Estimated by a model fitted to DFT

SrHg(110) [Pm3̄m]/Ru(101̄1) [P6₃/mmc] | surrogate r²SCAN+rVV10 | interfacial work of separation: 2.59 J/m²